Task: estimate the ML-hybrid DFT (HSE06) result for an In vacancy defect (Vac_In) in InDyN₂ (Pmc2₁) (remark: further charges may be stable; 4f levels left out).
Answer: (0/-1) charge transition level above the VBM 1.29 eV

Q: What does ML-DD-RSH-CAM give for a Li atom occupying a Sr lattice site (Li_Sr) in SrLaMgTaO₆ (Pc) (remark: further charges may be stable)?
A: The (0/-1) charge transition level above the VBM is 1.93 eV.

Q: What does ML-DD-RSH-CAM give for a Ge atom occupying a Ga lattice site (Ge_Ga) in GaAl₂N₃ (Cm) (remark: further charges may be stable)?
A: The (0/-1) charge transition level above the VBM is 5.19 eV.

Q: What does ML-hybrid DFT (HSE06) give for a Sr vacancy defect (Vac_Sr) in Sr₂SiSe₄ (Pnma) (remark: further charges may be stable)?
A: The (0/-1) charge transition level above the VBM is 0.96 eV.

Q: What does ML-hybrid DFT (HSE06) give for a Li atom occupying a Cd lattice site (Li_Cd) in CdSnAsP (I2₁2₁2₁) (remark: further charges may be stable)?
A: The (0/-1) charge transition level above the VBM is 0.01 eV.

Task: estimate the ML-r²SCAN with HSE06 band edges result for N on O's site in MgZn7O8 (P3m1) (remark: further charges may be stable).
Answer: (0/-1) charge transition level above the VBM 1.66 eV

Task: estimate the ML-r²SCAN with HSE06 band edges result for a Ge atom occupying an O lattice site (Ge_O) in Li₂O₂ (P6₃/mmc) (remark: further charges may be stable).
Answer: (0/-1) charge transition level above the VBM 3.26 eV

Task: estimate the ML-hybrid DFT (HSE06) result for an O atom occupying a S lattice site (O_S) in CuSbS₃ (R3̄) (remark: further charges may be stable).
Answer: (0/-1) charge transition level above the VBM 0.94 eV

Q: What does ML-r²SCAN+rVV10 with HSE06 band edges give for a S vacancy defect (Vac_S) in SnSeS (P2₁/c) (remark: further charges may be stable)?
A: The (0/-1) charge transition level above the VBM is 1.97 eV.

Q: What does ML-DD-RSH-CAM give for an In atom occupying a Sn lattice site (In_Sn) in PbSnP₄N₈ (Cm) (remark: further charges may be stable)?
A: The (0/-1) charge transition level above the VBM is 1.88 eV.

Q: What does ML-r²SCAN with HSE06 band edges give for a Li atom occupying a Mg lattice site (Li_Mg) in BaMg₃(ZrO₃)₄ (R32) (remark: further charges may be stable)?
A: The (0/-1) charge transition level above the VBM is 1.05 eV.

Q: What does ML-r²SCAN with HSE06 band edges give for a Ti atom occupying a Hf lattice site (Ti_Hf) in HfO₂ (Pbca) (remark: further charges may be stable)?
A: The (0/-1) charge transition level above the VBM is 3.90 eV.

Task: estimate the ML-DD-RSH-CAM result for S on W's site in WS2 (P63/mmc) (remark: further charges may be stable).
Answer: (0/-1) charge transition level above the VBM 0.89 eV

Task: estimate the ML-r²SCAN with HSE06 band edges result for a Pd atom occupying a Nb lattice site (Pd_Nb) in Ca₂AcNbO₆ (R3) (remark: further charges may be stable).
Answer: (0/-1) charge transition level above the VBM 1.65 eV

Task: estimate the ML-r²SCAN with HSE06 band edges result for a Cu vacancy defect (Vac_Cu) in Cu₃NbSe₂S₂ (Cmm2) (remark: further charges may be stable).
Answer: (0/-1) charge transition level above the VBM 0.15 eV

Task: estimate the ML-DD-RSH-CAM result for a B atom occupying a Si lattice site (B_Si) in Si₃Sb₄ (Pnnm) (remark: further charges may be stable).
Answer: (0/-1) charge transition level above the VBM 0.02 eV

Task: estimate the ML-r²SCAN with HSE06 band edges result for a W atom occupying a Ta lattice site (W_Ta) in Ca₄Ta₂O₉ (P2₁/c) (remark: further charges may be stable).
Answer: (0/-1) charge transition level above the VBM 4.62 eV

Task: estimate the ML-hybrid DFT (HSE06) result for C on La's site in La4Al2O9 (P21/c) (remark: further charges may be stable).
Answer: (0/-1) charge transition level above the VBM 3.85 eV

Q: What does ML-r²SCAN with HSE06 band edges give for interstitial O (Oᵢ) in C₆H₅IN₂O₂ (P1̄) (remark: further charges may be stable)?
A: The (0/-1) charge transition level above the VBM is 2.14 eV.

Task: estimate the ML-r²SCAN with HSE06 band edges result for a Cs vacancy defect (Vac_Cs) in ordered CsLuCdTe₀.₇₅Se₂.₂₅ (C2/m) (remark: further charges may be stable).
Answer: (0/-1) charge transition level above the VBM 0.15 eV

Task: estimate the ML-r²SCAN+rVV10 with HSE06 band edges result for N on S's site in MoSeS (P-3m1) (remark: further charges may be stable).
Answer: (0/-1) charge transition level above the VBM 0.22 eV

Task: estimate the ML-r²SCAN+rVV10 with HSE06 band edges result for an Au vacancy defect (Vac_Au) in La₃Au₃Sb₄ (I4̄3d) (remark: further charges may be stable).
Answer: (0/-1) charge transition level above the VBM 0.00 eV

Task: estimate the ML-DD-RSH-CAM result for an O vacancy defect (Vac_O) in Ca₇Zn₈CdO₁₆ (P2₁) (remark: further charges may be stable).
Answer: (0/-1) charge transition level above the VBM 4.90 eV

Task: estimate the ML-hybrid DFT (HSE06) result for a Ti vacancy defect (Vac_Ti) in Zr₇TiSiO₁₈ (P1) (remark: further charges may be stable).
Answer: (0/-1) charge transition level above the VBM 1.84 eV

Task: estimate the ML-hybrid DFT (HSE06) result for Li on Sr's site in Sr3TeO6 (R-3) (remark: further charges may be stable).
Answer: (0/-1) charge transition level above the VBM 1.03 eV

Q: What does ML-r²SCAN with HSE06 band edges give for a Si atom occupying a N lattice site (Si_N) in Ra₃P₆O₆N₈ (P3̄) (remark: further charges may be stable)?
A: The (0/-1) charge transition level above the VBM is 3.01 eV.

Q: What does ML-DD-RSH-CAM give for a Sr atom occupying a Te lattice site (Sr_Te) in Cu₂CdGeTe₂S₂ (C2) (remark: further charges may be stable)?
A: The (0/-1) charge transition level above the VBM is 0.92 eV.

Q: What does ML-hybrid DFT (HSE06) give for a Th antisite on the Te site (Th_Te) in CaThTeO₆ (P4̄2₁m) (remark: further charges may be stable)?
A: The (0/-1) charge transition level above the VBM is 1.03 eV.

Q: What does ML-r²SCAN with HSE06 band edges give for C vacancy in H18C18SeSO2 (P-1) (remark: further charges may be stable)?
A: The (0/-1) charge transition level above the VBM is 3.05 eV.

Q: What does ML-r²SCAN with HSE06 band edges give for Al on C's site in C16H17ClO (Pmm2) (remark: further charges may be stable)?
A: The (0/-1) charge transition level above the VBM is 2.90 eV.

Q: What does ML-DFT (r2SCAN) give for a Pd atom occupying a Si lattice site (Pd_Si) in zircon-type ZrSiO₄ (remark: further charges may be stable)?
A: The (0/-1) charge transition level above the VBM is 2.74 eV.

Q: What does ML-r²SCAN with HSE06 band edges give for C on N's site in BaSi2O2N2 (Pbcn) (remark: further charges may be stable)?
A: The (0/-1) charge transition level above the VBM is 2.29 eV.